ML-r2SCAN gives NiAlRh$_3$ (space group P2$_1$/m) a highest plasma frequency of 3.46 eV. ML-r2SCAN+rVV10 predicts that Rb$_6$TlP$_3$S$_{14}$ (space group P2/c) has an elastic constant (C13) of 12 GPa. ML-r2SCAN predicts that Co$_3$PdSe$_4$ (space group I4/mmm) has a net magnetic moment of 0.000 μB/atom. ML-r2SCAN gives Bi$_3$NbO$_7$ (space group Cmcm) an estimated least direct gap slope with log volume of 1.62 eV. ML-r2SCAN+rVV10 predicts that AuSnSe$_3$ (space group C2/m) has an elastic constant (C66) of 10.2 GPa. ML-r2SCAN+rVV10 with HSE06 band edges gives Ag(111)/FeGa$_3$(111) (remark: this method failed a lab check) a hole barrier of 0.46 eV. ML-r2SCAN gives La$_3$Ti$_9$Al$_5$Rh$_2$ (space group I4mm) a resistivity times mean free path of 32.1 ×10⁻¹⁶ Ω m². ML-r2SCAN predicts that Rb$_6$Ca$_2$As$_7$O$_9$F$_{27}$ (space group P2/m) has a hole Frohlich coupling of 24.0. ML-r2SCAN gives La3Pt2Ga9 (space group Immm) a permittivity at 633 nm (ε2) of 26.7. ML-r2SCAN gives Nb$_2$V$_2$N$_3$ (space group C2/m) a mean phonon frequency of 369 cm-1. ML-r2SCAN predicts that ZrTi$_5$C$_6$ (space group C2/m) has a cohesive energy with spin-orbit coupling of 7.18 eV/atom. ML-r2SCAN with spin–orbit coupling predicts that Ag$_2$TlPCl$_6$ (space group R3) has a r2SCAN gap with the coupling of 2.52 eV. ML-r2SCAN predicts that Ba$_2$ZrAg$_3$Al$_4$ (space group P$\bar{4}$m2) has a reflectance (650 nm) of 57.8 %. ML-r2SCAN gives LuSeF (space group R-3m) a widest phonon gap of 46 cm-1. ML-r2SCAN+rVV10 shifted to the HSE06 gap gives SbBSeS$_3$ (space group P1) a birefringence at 589 nm of 0.58. ML-r2SCAN gives Co2ZnO4 (space group R3m) a widest phonon gap of 17 cm-1. ML-r2SCAN gives Sc$_2$Mg$_3$Au$_4$ (space group I$\bar{4}$2m) a width of hyperbolic range of 0.000 eV. ML-r2SCAN with spin–orbit coupling gives Lu$_6$ScHW$_4$O$_{23}$ (space group P$\bar{4}$m2) a valence spin splitting of 0.04 meV. ML-r2SCAN gives La$_3$Zn$_2$Au (space group P$\bar{3}$m1) an absorption of a small sphere in water (700 to 1350 nm) of 5.39 μm²/μm³. ML-r2SCAN gives SrMo$_2$O$_5$ (space group C2/m) a lead of parallel spins over the best other order of -22 meV per magnetic atom. ML-r2SCAN gives Mo$_3$O (space group Pmmn) a net magnetic moment of 0.000 μB/atom. ML-r2SCAN+rVV10 predicts that I4/mcm Hf2Ge(101) on Pm-3m TmIn3(100) has a contact potential of -0.36 eV. ML-r2SCAN predicts that Pd$_8$BAs$_2$ (space group C2/m) has an elastic constant (C66) of 43.2 GPa. ML-r2SCAN gives Ti$_6$Ge$_5$ (space group Ibam) an elastic constant (C44) of 83.1 GPa.